Estimates, from a fitted model

- AgGe$_{2}$La$_{3}$SnTe$_{10}$: ML-estimated phononic thermal conductivity ~ 0.490 W/mK
- SrCa2Sb2: ML-estimated phononic thermal conductivity ~ 5.01 W/mK
- BaCo$_{2}$Sb$_{2}$ (#139): ML-estimated phononic thermal conductivity ~ 3.64 W/mK